Predictions of a model fitted to DFT for known or invented materials (not simulated directly)

When a film of R3m NiS (02-21) on P4/mbm Mo3B2 (201), coincidence cell 4 is calculated with ML-r2SCAN+rVV10 (remark: this method failed a lab check), the ideal work of separation is 2.9 J/m^2. When a film of C2/m Sc2Si2O7 (010) on P4/mmm FePt (101) is calculated with ML-r2SCAN+rVV10 (remark: this method failed a lab check), the ideal work of separation is 1.5 J/m^2. We ran ML-r2SCAN+rVV10 on a film of F-43m AlSb (110) on Pnma SrNbO3 (100), coincidence cell 4 (remark: this method failed a lab check) and found that its ideal work of separation is 1.4 J/m^2. When a film of Fd-3m Pd13Te3 (100) on I-42d AgAlS2 (110) is calculated with ML-r2SCAN+rVV10 (remark: this method failed a lab check), the ideal work of separation is 1.5 J/m^2. We ran ML-r2SCAN+rVV10 on R-3 ZnTiO3(0001) on Fd-3m Si(100), fit 2 (remark: this method failed a lab check) and found that its ideal work of separation is 1.3 J/m^2. When a film of F-43m LuNiSb (110) on Pm-3m LaAlO3 (110) is calculated with ML-r2SCAN+rVV10 (remark: this method failed a lab check), the ideal work of separation is 1.6 J/m^2. When a film of P6/mmm TaB2 (10-12) on P-6m2 WN (10-10) is calculated with ML-r2SCAN+rVV10 (remark: this method failed a lab check), the ideal work of separation is 3.0 J/m^2. When a film of Immm K2PtS2 (011) on F-43m InP (110) is calculated with ML-r2SCAN+rVV10 (remark: this method failed a lab check), the ideal work of separation is 0.4 J/m^2. We ran ML-r2SCAN+rVV10 on Pm-3m Ni3Ge(111) on Pnma GeS(100) (remark: this method failed a lab check) and found that its ideal work of separation is 1.3 J/m^2. We ran ML-r2SCAN+rVV10 on a film of P6_3/mmc RhTe (10-10) on R-3m KLuS2 (10-11) (remark: this method failed a lab check) and found that its ideal work of separation is 0.4 J/m^2. When Fm-3m K2PdCl6(110) on P-4m2 InGaP2(100) [zincblende (110)] is calculated with ML-r2SCAN+rVV10 (remark: this method failed a lab check), the ideal work of separation is 0.7 J/m^2. We ran ML-r2SCAN+rVV10 on a film of P6_3mc CdSe (10-10) on R-3m KPrO2 (10-14) (remark: this method failed a lab check) and found that its ideal work of separation is 0.6 J/m^2.